Estimated by a model fitted to DFT

| compound | symmetry | case | functional | result |
|---|---|---|---|---|
| m-HfO2 | - | lithium interstitial defect adjacent to a molybdenum dopant on a hafnium site | ML-DFT-HSE06 | association energy (positive if bound) for neutral defects 1.37 eV |
| rutile TiO2 | P42/mnm, #136 | iron interstitial defect adjacent to a nickel dopant on a titanium site | ML-DFT-HSE06 | association energy (positive if bound) for Ni_Ti^{×} + Fe_i^{•••} + h⁺ ⇌ (Ni_Ti–Fe_i)^{••••} 0.37 eV |